Rough figures, taken from calculations and perturbed at random

Compound	Symmetry	System	Method	Remark	Result
A-lanthana	-	Sr(La)–Y(La) complex	approximate HSE	-	binding energy (positive if they attract) (between neutral defects) 0.48 eV
monoclinic zirconium dioxide	-	Al(Zr)–Al(Zr) complex	approximate HSE	the host may rearrange around Al_Zr–Al_Zr(+1); a lower state of Al_Zr–Al_Zr(+1) may be missing	transition level above valence band (+1/0) 1.22 eV
cubic Sc2O3	Ia-3	N on O's site next to Si on Sc's site	approximate HSE	-	binding energy (positive if they attract) (between neutral defects) 3.87 eV
hafnia (HfO2)	P21/c	vacancy-mediated N diffusion on the O sublattice, monoclinic, singly positive	approximate r²SCAN	-	migration barrier (along [1 -1 0]) 2.13 eV
bixbyite indium(III) oxide	Ia-3	Mg(In)–Ti(In) complex	approximate HSE	the host may rearrange around Mg_In–Ti_In(+2); the host may rearrange around Mg_In(+1)	binding energy (positive if they attract) (Fermi level at the host's own trapped hole's level) -0.1 eV
α-quartz silica	P3221	O(i)–O(i) complex	approximate HSE	-	binding energy (positive if they attract) (O_i(-1) + O_i(-1) → O_i–O_i(-2)) 0.91 eV
zircon-type hafnium silicate	-	Si(Hf)–Si(Hf) complex	approximate HSE	-	binding energy (positive if they attract) (Si_Hf(-1) + Si_Hf(-1) → Si_Hf–Si_Hf(-2)) 3.45 eV
aluminum arsenide (AlAs)	F-43m	vacancy-mediated Fe diffusion on the Al sublattice, zinc-blende, triply negative, unpaired electrons: 5	approximate r²SCAN	-	migration barrier (in all three dimensions) 1.77 eV
wurtzite aluminum nitride	P63mc	C(N)–Mg(Al) complex	approximate HSE	-	binding energy (positive if they attract) (C_N(-1) + Mg_Al(-1) → C_N–Mg_Al(-2)) -0.84 eV
germanium (Ge)	Fd-3m	Mo(i) diffusion, diamond-cubic, singly positive, unpaired electrons: 1	approximate r²SCAN	The search reached its limit of time before it had tried every likely hop, so a lower path is likelier than usual; The program warned of excitonic_instability at the lowest form or on the highest hop, so an electronic state may not be the lowest; If the spin changes on the way, to 3 unpaired electrons, the barrier in r2SCAN could be as low as 0.68 eV; If the spin changes on the way, to 5 unpaired electrons, the barrier in r2SCAN in the smaller cell could be as low as 0.83 eV	migration barrier (in all three dimensions) 1.03 eV
zinc-blende GaAs	F-43m	Si on Ga's site next to a vacancy of Ga	approximate HSE	-	transition level above valence band (0/-1) 0.13 eV
alpha-Al2O3	R-3c	C on Al's site next to C on Al's site	approximate HSE	C_Al–C_Al(-4) may not be converged	transition level above valence band (-2/-4) 5.73 eV
2H-molybdenum disulphide	-	V(Mo)–V(Mo) complex	approximate HSE	v_Mo–v_Mo can rearrange into a lower defect	binding energy (positive if they attract) (between neutral defects) 2.71 eV
zinc-blende SiGe	-	B(Ge)–P(Si) complex, chemically ordered alloy	approximate HSE	P_Si(+1) can rearrange into a lower defect	binding energy (positive if they attract) (Fermi level at the valence band's top) 0.49 eV
4H-silicon carbide	-	Cl(C)–C(i) complex	approximate HSE	Cl_C–C_i(0) has rearranged away from the named sites	binding energy (positive if they attract) (Cl_C(0) + C_i(0) → Cl_C–C_i(0)) 4.22 eV
beta-silicon nitride	P63/m	Ge(Si)–Mg(Si) complex	approximate HSE	Ge_Si–Mg_Si(-2) is lower with its parts further apart	transition level above valence band (-1/-2) 1.78 eV
diamond cubic silicon	-	Ge(Si)–Cu(i) complex	approximate HSE	-	transition level above valence band (+1/0) 0.78 eV
β-gallium(III) oxide	-	Al(Ga)–Zn(Ga) complex	approximate HSE	-	binding energy (positive if they attract) (Fermi level at the host's own trapped hole's level) 0.14 eV
wurtzite GaN	P63mc	Mg on Ga's site next to a vacancy of Ga	approximate HSE	the host may rearrange around Mg_Ga–v_Ga(0); Mg_Ga–v_Ga can rearrange into a lower defect	transition level below conduction band (0/-1) 1.69 eV
cubic diamond (carbon)	-	Al(C)–O(C) complex	approximate HSE	-	transition level above valence band (-1/-2) 4.03 eV
magnesium oxide (MgO)	Fm-3m	Sb(i) diffusion, rock-salt, singly negative	approximate HSE	-	migration barrier (in all three dimensions) 0.64 eV
alpha-SnO	P4/nmm	F on O's site next to interstitial H	approximate HSE	-	binding energy (positive if they attract) (Fermi level at the valence band's top) -0.43 eV
zinc-blende gallium phosphide	F-43m	S(P)–V(Ga) complex	approximate HSE	v_Ga can rearrange into a lower defect	binding energy (positive if they attract) (S_P(+1) + v_Ga(-3) → S_P–v_Ga(-2)) 1.85 eV
sinoite (disilicon dinitride oxide)	-	V(N)–V(Si) complex	approximate HSE	v_N–v_Si(-2) can rearrange into a lower defect; v_N–v_Si(-3) can rearrange into a lower defect; v_N–v_Si(-3) may not be converged; v_N–v_Si can rearrange into a lower defect	transition level above valence band (-2/-3) 3.77 eV
HZO (HfZrO4)	Pc	Al(Hf)–La(Hf) complex, chemically ordered alloy	approximate HSE	-	binding energy (positive if they attract) (Al_Hf(-1) + La_Hf(-1) → Al_Hf–La_Hf(-2)) -0.07 eV
cubic boron arsenide	-	V(As)–H(i) complex	approximate HSE	v_As–H_i can rearrange into a lower defect; v_As(+1) can rearrange into a lower defect	binding energy (positive if they attract) (v_As(+1) + H_i(0) → v_As–H_i(+1)) 3.11 eV
B4 zinc oxide	-	Ag(Zn)–Li(i) complex	approximate HSE	-	binding energy (positive if they attract) (Ag_Zn(0) + Li_i(+1) → Ag_Zn–Li_i(+1)) -0.13 eV
calcium fluoride (CaF2)	Fm-3m	Y(Ca)–Y(Ca) complex	approximate HSE	-	binding energy (positive if they attract) (Fermi level at the host's own trapped hole's level) -0.43 eV
IGZO (InGaZnO4)	P2/m	F(i)–H(i) complex, chemically ordered alloy	approximate HSE	F_i–H_i(+2) is lower with its parts further apart; the host may rearrange around F_i–H_i(+2); F_i(+1) can rearrange into a lower defect; F_i can rearrange into a lower defect	binding energy (positive if they attract) (F_i(+1) + H_i(+1) → F_i–H_i(+2)) -0.18 eV
zinc-blende indium phosphide	F-43m	C(P)–V(In) complex	approximate HSE	C_P–v_In(0) can rearrange into a lower defect; C_P–v_In can rearrange into a lower defect; v_In(0) can rearrange into a lower defect; the host may rearrange around v_In(0); v_In can rearrange into a lower defect	binding energy (positive if they attract) (C_P(-1) + v_In(0) + h⁺ → C_P–v_In(0)) 2.12 eV
lithium tantalate (LiTaO3)	R3c	S(i) diffusion, rhombohedral, doubly negative	approximate r²SCAN	In r2SCAN a form with the displaced host atom further from the guest, or the host further rearranged, lies up to 0.3 eV below the lowest compact form; The lowest form's or the saddle's largest moves, in the smaller cell and then in HSE06, add up to over 0.8 Å, so HSE06's value is less sure	migration barrier (along [1 -1 -1]) 0.91 eV
rutile SnO2	P42/mnm	F on O's site next to Zn on Sn's site	approximate HSE	-	transition level above valence band (0/-1) 0.51 eV